Estimated by a model fitted to DFT

tetragonal AgLaOS(001)/rhombohedral Ba2NF(10-14) junction by ML-predicted r2SCAN+rVV10 -> work of separation 1.6 J/m²
bcc Mo(100)/cubic TiRu(111) junction by ML-predicted r2SCAN+rVV10 -> work of separation 4.88 J/m²
hexagonal LiO(0001)/trigonal ZrS2(0001) junction by ML-predicted r2SCAN+rVV10 -> work of separation 0.55 J/m²
Pm-3m LaB6(111) on I4/mmm TaNi2(110) by ML-predicted r2SCAN+rVV10 -> work of separation 2.99 J/m²